{"compound": "Ta9VO25", "space_group": "I-4", "system": "Sn on O's site", "method": "ML-HSE06 hybrid DFT", "remark": "further charges may be stable", "trap level E_t − E_v (0/+) [eV]": 3.39}
{"compound": "In₁₁YN₁₂", "space_group": "Cmc2₁, #36", "method": "ML-r2SCAN and r2SCAN+rVV10", "electronic part of the relative permittivity (ε_el)": 7.86}